Surrogate-model predictions

film of NiSi (111) on Cs$_{2}$TeCl$_{6}$ (110) / ML-r2SCAN+rVV10 (remark: this method failed a lab check: work of separation) / work of separation 0.7 J/m²
Sr (001)/graphite-type C (0001) interface / ML-r2SCAN+rVV10 (remark: this method failed its lab check) / work of separation 0.7 J/m²
film of Pb (111) on Fe$_{3}$O$_{4}$ (100) / ML-r2SCAN+rVV10 / work of separation 0.9 J/m²
film of W$_{2}$B (101) on TaB (111) / ML-r2SCAN+rVV10 / work of separation 7.8 J/m²
film of Cu$_{3}$Sn (100) on tetragonal GeO$_{2}$ (100) / ML-r2SCAN+rVV10 (remark: this method failed a lab check: work of separation) / work of separation 0.4 J/m²
film of ScSi (010) on Cu$_{3}$NbSe$_{4}$ (110) / ML-r2SCAN+rVV10 (remark: this method failed a lab check: work of separation) / work of separation 1.3 J/m²
film of Fe$_{4}$N (110) on GdAlO$_{3}$ (001) / ML-r2SCAN+rVV10 (remark: this method failed a lab check: work of separation) / work of separation 2.7 J/m²
film of P (010) on CdTe (100) / ML-r2SCAN+rVV10 / work of separation 0.3 J/m²
film of YSi (010) on InF$_{3}$ (10$\bar{1}$4) / ML-r2SCAN+rVV10 (remark: this method failed a lab check: work of separation) / work of separation 3.2 J/m²
film of trigonal Si$_{3}$N$_{4}$ (10$\bar{1}$0) on CaF$_{2}$ (110) / ML-r2SCAN+rVV10 / work of separation 1.8 J/m²
film of ZrS (001) on Co$_{2}$Si (001) / ML-r2SCAN+rVV10 / work of separation 2.4 J/m²
film of Ag (110) on TiAl (110) / ML-r2SCAN+rVV10 / work of separation 2.4 J/m²